Estimated by a model fitted to DFT

HfO2 [Pca21], Fe on Hf's site next to Ti on Hf's site / ML-HSE06 / pairing energy for E_F at midgap (isolated defects minus complex): 0.1 eV
4H-SiC, indium-bismuth pair (In_{Si}–Bi_{Si}) / ML-estimated HSE06 / pairing energy for E_F at the VBM (isolated defects minus complex): 0.03 eV